Estimates for ideal, clean interfaces

Crystal, Method, Remark, Work of separation [J m⁻²]
cubic YMg (111) on a tetragonal CaHBr (001) substrate, ML-predicted r2SCAN+rVV10, this method failed a lab check: work of separation, 0.39